# Values estimated by a neural network for real and hypothetical materials (not calculations)

Formula	Space group	Case	Theory	Remark	Result
CaV₂Co₂NiB₇	P4/mmm	-	ML-r2SCAN meta-GGA	-	predicted bandgap 0.00 eV
ThSe₂	P-3m1	-	ML-r2SCAN meta-GGA	-	electronic contribution to the dielectric constant from r2SCAN 6.31
Sr2Ta4AlSi3	P-4m2	-	ML-r2SCAN meta-GGA	-	Drude plasma energy ħΩ_p 3.09 eV
Bi₃InSe₆	Cmc2₁	-	ML-r2SCAN meta-GGA	-	electronic contribution to the dielectric constant from r2SCAN 14.3
Cd₂ZnI₆	P-31m	(2-1-13) surface	ML-r2SCAN+D4	-	ionisation energy 6.38 eV
KSr₃RhO₆	R-3c	(Rh_Sr + Sr_Rh) defect complex, charge: 0	ML-r2SCAN meta-GGA	-	formation energy of a pair of neighbouring anti-site defects 3.24 eV
amorphous Si₀.₃₂₅C₀.₆₇₅:H (23 at.% H, mass density 1.862 g cm⁻³)	-	-	ML-r2SCAN+rVV10	a learned potential made the glass	tensile modulus 107 GPa
NaSCN	Pnma	(010) surface	an ML model of the study of adsorption in HSE06+D4 (starting from r2SCAN's structures)	-	ΔE_H* (HSE06+D4) 1.44 eV
C₁₅H₁₈N₄O₂	P-1	-	ML-HSE06 hybrid DFT	-	electronic part of the relative permittivity (ε_el) 2.85
MgAs₂O₆	P-31m	neutral O-site vacancy (V_{O}), under oxygen-rich conditions	ML-r2SCAN+U	-	ΔE_f 4.24 eV
Co₂AlTaO₆	Fm-3m	T/K = 300	ML-r2SCAN meta-GGA	-	isotopically pure lattice thermal conductivity 5.7 W/m-K
Y₄Zr₂Al₆Cu₅Ag₂Pt₅	Pmm2	-	ML-r2SCAN, quasi-harmonic to first order	-	direction-averaged linear expansion coefficient α_L(300 K) computed with the r2SCAN functional 11.1 ppm/K